Surrogate-model predictions

| compound | theory | remark | result |
|---|---|---|---|
| face-centered cubic Rh(111) on top of hexagonal NiAs(101̄0) | estimated r2SCAN+rVV10 | - | ideal work of separation (W_sep) 3.13 J/m2 |
| Fe(110) on N-ended TaN(0001) (tungsten carbide structure) | estimated r2SCAN+rVV10 | this method has passed no lab check, and failed one on pairs that react | separation work 4.27 J/m2 |